Values estimated by a neural network for possibly hypothetical materials

According to ML-r2SCAN+U, MgLaCrTiO₆ (No. 7) has a lead of parallel spins over the best other order of -5 meV per magnetic atom.

According to ML-r2SCAN, La₄Pt₉Al₂₄ (No. 2) has a mean interband ε2 from 800 to 2500 nm of 26.1.